However they are worded, all statements below give machine-learned estimates of the named method's results, not calculations or measurements. Some random noise has been added.

The short answer is that the ML-estimated HSE06 interstitial detachment energy (cost of moving the added interstitial far from the cluster, all species neutral) for an interstitial Zn atom attached to a vacant site bordered by one Zn in substitutional positions in silicon is about 4.4 eV.
System: a monovacancy with one Al and three C substituted in its first shell in germanium (remark: all defects neutral); functional: ML-estimated HSE06; overall binding energy: 0.9 eV.
For silicon containing the Ni interstitial attached to a complex of one vacancy and three Sn on adjoining lattice sites (remark: all defects neutral), ML-estimated HSE06 gives the binding energy of the added interstitial as about 1.70 eV.
The entry for H at an interstitial site at the interface of Si(001) with an overlayer of ZrVSi (remark: an idealized interface) records the ML-estimated r2SCAN interfacial segregation energy as -1.60 eV.
For P substituting for Ge as a nearest neighbour of an extra C atom between lattice sites in SiGe, ordered as zinc blende (the real alloy is random), the ML-estimated HSE06 neutral-state binding energy is about 1.47 eV.
The relaxed separation energy per unit area for a film of Ag(111) on Hf-ended aluminium diboride-type HfB2(0001) with Cl at a coverage of 2/3 ML at the interface (remark: not checked against measurements), according to ML-estimated r2SCAN, is 0.2 J/m².
According to ML-estimated r2SCAN+rVV10, the work of separation after relaxation for the Pd(001)-on-ZnO(10-10) (wurtzite structure) interface carrying S at a dose of 9.5e14 cm^-2 (remark: this method failed a lab check: a work of adhesion's change between two substrates) equals 0.7 J/m².
For a system consisting of the product of Pd at an interstitial site falling into a vacant Ti site in SrTiO3, the ML-estimated HSE06 pair binding energy (neutral charge states, negative if unbound) is 7.74 eV.
Density functional theory with ML-estimated r2SCAN puts the segregation energy (energy change on moving the dopant from inside the semiconductor to its most stable interface site) for one S atom in an interstitial position at the interface that Si(111) forms with CrGe (remark: an idealized interface) at -2.8 eV.
Evaluating the interfacial work of separation for Zr(0001) on TiSi(110) (FeB structure) with F at 1/3 monolayer coverage between them (remark: this method has passed no lab check, and failed one on pairs that react) with ML-estimated r2SCAN+rVV10 gives 2.3 J/m2.
The ML-estimated r2SCAN value of the segregation energy per dopant atom for the CoSi2 (fluorite type)/SiGe(001) heterointerface hosting S on the Si sublattice (remark: an idealized interface) is -2.03 eV.
Within ML-estimated r2SCAN, the relaxed work of separation (impurity left on the energetically preferred surface) for the CuPd(110)/GeO2(110) (rutile structure) boundary decorated with 5.6e14 B atoms per square centimetre (remark: not checked against measurements) comes to 1.18 J/m2.
For the Au(111)/BaO(001) (rock salt structure) interface after the addition of 4.7 atoms of O per square nanometre (remark: this method failed a lab check: a work of adhesion's change between two substrates), ML-estimated r2SCAN+rVV10 gives the interfacial work of separation (both surfaces relaxed, impurity retained by the one that binds it more strongly) as about 0.56 J/m2.
